According to an ML model of a dielectric-dependent hybrid + spin-orbit coupling, the interface of LaAlO3 with La0.5Y0.5LuO3 grown on SrSnO3(001) (remark: this method failed a lab check) has a conduction band offset of La0.5Y0.5LuO3 with respect to LaAlO3 of 1.56 eV. At the ML model of a dielectric-dependent hybrid + spin-orbit coupling level, BiGaO3/KNbO3 on BaTiO3(001) (remark: this method failed a lab check) shows a conduction band offset of KNbO3 with respect to BiGaO3 of -0.81 eV. At the ML model of a dielectric-dependent hybrid + spin-orbit coupling level, the interface of PbSnO3 with PbHf0.25Ti0.75O3 grown on K0.5Na0.5Ta0.25Nb0.75O3(001) (remark: this method failed a lab check) shows a conduction band offset of PbHf0.25Ti0.75O3 with respect to PbSnO3 of -0.20 eV. At the ML model of a dielectric-dependent hybrid + spin-orbit coupling level, LaGaO3/BaTi0.25Ge0.75O3 on PbSnO3(001) (remark: this method failed a lab check) shows a conduction band offset of BaTi0.25Ge0.75O3 with respect to LaGaO3 of -2.23 eV. According to an ML model of a dielectric-dependent hybrid + spin-orbit coupling, β-Al0.5Ga1.5O3/β-Al0.5In0.5GaO3 on β-Al1.25In0.5Ga0.25O3(001) (remark: this method failed a lab check) has a conduction band offset of β-Al0.5In0.5GaO3 with respect to β-Al0.5Ga1.5O3 of -0.37 eV. At the ML model of a dielectric-dependent hybrid + spin-orbit coupling level, the interface of KNbO3 with LaAl0.5Sc0.5O3 grown on LaScO3(001) (remark: this method failed a lab check) shows a conduction band offset of LaAl0.5Sc0.5O3 with respect to KNbO3 of 3.19 eV. According to an ML model of a dielectric-dependent hybrid + spin-orbit coupling, the interface of SrTiO3 with PbTi0.25Ge0.75O3 grown on NaTa0.25Nb0.75O3(001) (remark: this method failed a lab check) has a conduction band offset of PbTi0.25Ge0.75O3 with respect to SrTiO3 of 0.02 eV. According to an ML model of a dielectric-dependent hybrid + spin-orbit coupling, the interface of KTa0.75Nb0.25O3 with Y0.5Bi0.5Al0.25Sc0.75O3 grown on SrSnO3(001) (remark: this method failed a lab check) has a conduction band offset of Y0.5Bi0.5Al0.25Sc0.75O3 with respect to KTa0.75Nb0.25O3 of 1.44 eV. According to an ML model of a dielectric-dependent hybrid + spin-orbit coupling, KNbO3/LaAl0.5Sc0.5O3 on AgTaO3(001) (remark: this method failed a lab check) has a conduction band offset of LaAl0.5Sc0.5O3 with respect to KNbO3 of 3.43 eV. According to an ML model of a dielectric-dependent hybrid + spin-orbit coupling, the interface of CaSnO3 with NaNbO3 grown on CaHfO3(001) (remark: this method failed a lab check) has a conduction band offset of NaNbO3 with respect to CaSnO3 of -0.80 eV. At the ML model of a dielectric-dependent hybrid + spin-orbit coupling level, the interface of CaSnO3 with SrTiO3 grown on KNbO3(001) (remark: this method failed a lab check) shows a conduction band offset of SrTiO3 with respect to CaSnO3 of -0.36 eV. According to an ML model of a dielectric-dependent hybrid + spin-orbit coupling, β-Al1.25Ga0.75O3/β-Al0.5Ga1.5O3 on β-Al0.25Ga1.75O3(010) (remark: this method failed a lab check) has a conduction band offset of β-Al0.5Ga1.5O3 with respect to β-Al1.25Ga0.75O3 of -0.83 eV. At the ML model of a dielectric-dependent hybrid + spin-orbit coupling level, K0.5Ag0.5Nb0.5Sb0.5O3/SrHfO3 on SrTiO3(001) (remark: this method failed a lab check) shows a conduction band offset of SrHfO3 with respect to K0.5Ag0.5Nb0.5Sb0.5O3 of 1.88 eV. At the ML model of a dielectric-dependent hybrid + spin-orbit coupling level, the interface of PbHf0.25Ti0.75O3 with BaHf0.25Ti0.75O3 grown on KNbO3(001) (remark: this method failed a lab check) shows a conduction band offset of BaHf0.25Ti0.75O3 with respect to PbHf0.25Ti0.75O3 of 0.00 eV. According to an ML model of a dielectric-dependent hybrid + spin-orbit coupling, β-Al0.75In0.5Ga0.75O3/β-Ga2O3 on β-AlGaO3(010) (remark: this method failed a lab check) has a conduction band offset of β-Ga2O3 with respect to β-Al0.75In0.5Ga0.75O3 of 0.13 eV. At the ML model of a dielectric-dependent hybrid + spin-orbit coupling level, BaTiO3/Ba0.5Sr0.5TiO3 on PbSn0.5Ti0.5O3(001) (remark: this method failed a lab check) shows a conduction band offset of Ba0.5Sr0.5TiO3 with respect to BaTiO3 of 0.03 eV.